Estimated by a model fitted to DFT

| compound | symmetry | case | method | stabilization energy of the pair in Li_Al(+1) + Sc_Al(0) → Li_Al–Sc_Al(+1) [eV] |
|---|---|---|---|---|
| alpha-Al2O3 | R-3c | Li-on-Al substitution immediately neighbouring the Sc-on-Al substitution | estimated HSE06 | 0.41 |